compound; space group; functional; remark; result
thallium selenide TlSe2; R3m, no. 160; ML-vdW-DF-cx; -; formation energy -0.08 eV/atom
Cs2U3O8(SO3)2; P-1, no. 2; ML-r2SCAN meta-GGA; without LO-TO splitting; highest zone-center phonon frequency 1121 cm-1
cobalt gold fluoride Co4AuF; C2/m, no. 12; ML-r2SCAN meta-GGA; -; plasma frequency 4.29 eV
Fm-3m Ar(100) on R-3m KSmS2(10-14); -; ML-r²SCAN+rVV10 with HSE06 band edges; 4f levels left out; valence offset (film less substrate) -5.76 eV